| formula | space group | case | functional | remark | result |
|---|---|---|---|---|---|
| Rb2LiTiIF10 | C2/c | - | ML-r2SCAN+rVV10 | - | formation energy from the elements -2.92 eV per atom |
| V2Ga5 on Si(001), with interfacial Sr | - | - | ML-r2SCAN with HSE06 band edges | this method failed a lab check | Schottky barrier height for electrons 0.31 eV |
| amorphous Sb54B37Li9 oxide | - | - | ML-r2SCAN with HSE06's shift | a learned potential made the glass; this method failed a lab check | predicted optical gap E_opt from Tauc extrapolation 3.66 eV |
| orthorhombic Np2PdRbSe4 | Cmcm, No. 63 | - | ML-DFT-HSE06 | - | predicted Eg 0.00 eV |
| Mg9Fe5SeO21 | C2/m | neutral O vacancy, O-rich | ML-r2SCAN+U | - | defect formation energy 1.02 eV |
| Sr6Te3SeS2 | C2/m | - | ML-r2SCAN+rVV10 | without LO-TO splitting | top zone-centre optical mode 207 cm-1 |
| AgInSi2As4 | I-4 | interstitial Ga | an ML model of the study of a defect (r2SCAN, against HSE06's band edges) | further charges may be stable | formation energy of the defect with the Fermi level at mid-gap, under growth conditions that favour it 2.83 eV |
| monoclinic CuMnGe4F12 | C2/c, No. 15 | - | ML-DFT-HSE06 | - | predicted Eg 3.37 eV |